# Values estimated by a neural network for real and hypothetical materials (not calculations)

a-SiAlYOxNy (Si:Al:Y = 63:29:8, O:N = 64:36) by ML-HSE06 (remark: a learned potential made the glass) -> estimated Eg (with band tails) 4.50 eV
a-Si₂₆.₁Al₅.₉Y₂.₈O₆₅.₂ by ML-HSE06 (remark: a learned potential made the glass) -> estimated Eg (with band tails) 5.98 eV
amorphous Si83La12Sr5 oxynitride with 19% N by ML-r2SCAN (remark: a learned potential made the glass) -> estimated Eg (with band tails) 3.57 eV
a-As11S62Sb8Se14Si5 by ML-HSE06 (remark: a learned potential made the glass) -> estimated Eg (without band tails) 2.46 eV
a-SiAlOxNy (Si:Al = 50:50, O:N = 60:40) by ML-r2SCAN (remark: a learned potential made the glass) -> estimated Eg (with band tails) 3.41 eV
a-Ga21Ge11Sb17Se51 by ML-HSE06 (remark: a learned potential made the glass) -> estimated Eg (without band tails) 1.94 eV
a-As7Ga14Ge14Se65 by ML-r2SCAN+D3 (remark: a learned potential made the glass) -> estimated Eg (without band tails) 1.68 eV
a-As31Sb16Te53 by ML-r2SCAN+D3 (remark: a learned potential made the glass) -> estimated Eg (without band tails) 0.98 eV